SnTaV (space group #63) | ML-r2SCAN | compressional wave velocity 4.8 km/s
GaH2O4V (space group #12) | ML-r2SCAN | highest lattice vibrational frequency 3257 cm-1
ordered Ta1.5Nb0.5Si0.5Ge1.5O9 (space group #81) | ML-r²SCAN + spin-orbit coupling | spin-splitting energy ΔE (VB) 0.1 meV
Ca3O6Rh2 (space group #167), at 300 kelvin | ML-r2SCAN | Γ_4ph as a percentage of Γ_total for heat-carrying phonons 8
NaBaAs (space group Pnma) | ML-r²SCAN+rVV10 shifted to the HSE06 gap | estimated energy difference ΔE (absorption onset minus band gap) 0.13 eV
Ga3Mg2Mn (space group #65) | ML-r2SCAN | E_coh with spin-orbit coupling 2.7 eV atom⁻¹
CrIrS (space group #60) | ML-r2SCAN | negative ratio of transverse to axial strain 0.26
CsNbF6 (space group P42/mcm) | ML-r2SCAN | total IR intensity 2293 km/mol